The numbers that follow are not calculations or measurements: all are machine-learned estimates of what the specified method would give. Some random noise has been added.

The ML-estimated hybrid DFT (HSE06) value of the binding energy Eb (neutral defects, > 0 is attractive) for Pd on Si's site next to interstitial H in zinc-blende SiGe (F-43m, an ordered alloy) is 1.8 eV.
With the ML-estimated hybrid DFT (HSE06) functional, the binding energy for neutral defects (energy cost of separating the pair) for a barium-for-lanthanum substitution paired with an aluminum-for-lanthanum substitution (BaLa–AlLa) in A-La₂O₃ works out to about 0.6 eV.
Modelling H at the C position complexed with the W interstitial in 4H-SiC (No. 186) with ML-estimated hybrid DFT (HSE06), one finds that the binding energy (positive if they attract) (between neutral defects) is 5.31 eV.
Property: Eb (neutral pair from neutral constituents, positive means attraction); system: a H-for-Si substitution adjacent to a Pt-for-Ge substitution (H_Si–Pt_Ge) in zinc-blende SiGe (No. 216, alloy with ordered site occupancy); ML-estimated hybrid DFT (HSE06) value: about 1.49 eV.
Applied to Br on Ge's site next to Na on Ge's site in zinc-blende SiGe (F-43m, an ordered alloy), ML-estimated hybrid DFT (HSE06) gives the binding energy (neutral defects, positive = bound) as 2.9 eV.
What does ML-estimated hybrid DFT (HSE06) give for the binding energy of the complex (> 0 is attractive) for neutral pair from neutral constituents of a complex of Ag incorporated on the Zn sublattice and a Ti interstitial defect in ZnSe? about 3.3 eV.
What does ML-estimated hybrid DFT (HSE06) give for the binding energy (positive if they attract) (between neutral defects) of Fe on Si's site next to interstitial Pd in diamond cubic Si (Fd-3m)? 1.82 eV.
For the interfacial work of separation (both surfaces relaxed, impurity retained by the one that binds it more strongly) of the RuAl(110)/polar orthorhombic hafnia-type HfO$_2$(210) boundary decorated with N at 0.28 monolayer coverage (remark: not checked against measurements), ML-estimated DFT (r2SCAN) yields 1.3 J/m².
ML-estimated hybrid DFT (HSE06) Eb (energy cost of separating the pair) for neutral pair from neutral constituents for a Bi–O defect pair (Bi_Ga–O_As) in zincblende gallium(III) arsenide (F-43m, no. 216): 1.9 eV.
The entry for Cu in an interstitial position next to Ta in an interstitial position in cadmium telluride records the ML-estimated hybrid DFT (HSE06) pair binding energy (neutral pair from neutral constituents, isolated defects minus complex) as about 1.1 eV.
As for NbSi$_2$(11$\bar{2}$1) coated with Au(111), with Zr impurities at 1.3e15 cm⁻² at the boundary (remark: this method has passed no lab check, and failed one on pairs that react), the relaxed interfacial work of separation with ML-estimated r2SCAN+rVV10 comes out at 3.9 J/m².
With ML-estimated DFT (r2SCAN), the relaxed separation work (lower of the values for leaving the impurity on the film or on the substrate) for a film of Au(001) on ScB$_2$(10$\bar{1}$1) with 8.6 O atoms per square nanometre at the interface (remark: not checked against measurements) is about 0.3 J/m².
ML-estimated hybrid DFT (HSE06) | an extra H atom between lattice sites trapped by a cluster of one Ga substituted next to a vacancy in Si | incremental binding energy (separate cluster and interstitial minus the combined complex, all neutral) | 2.6 eV
With the ML-estimated DFT (r2SCAN) functional, the relaxed work of separation (cost per unit area of detaching the film, with the impurity on the more favourable face) for Ta$_2$B(101) covered first with H at a dose of 4.6e14 cm^-2 and then with W(110) (remark: not checked against measurements) works out to 4.1 J/m².
Within the ML-estimated hybrid DFT (HSE06) approximation, the complex binding energy (neutral pair from neutral constituents, positive = bound) for the Bi_Si-Mg_Si associate in 4H-silicon carbide takes the value about 2.4 eV.
Entry for the Fe_i defect at the interface that Si(111) forms with CuGa$_2$ (remark: an idealized interface): ML-estimated DFT (r2SCAN) segregation energy (minimum dopant energy over interface sites minus its energy within the semiconductor) = -0.9 eV.
Entry for P on Si's site next to W on Ge's site in zinc-blende SiGe (F-43m, an ordered alloy): ML-estimated hybrid DFT (HSE06) Eb for neutral pair from neutral constituents (positive if bound) = 1.6 eV.
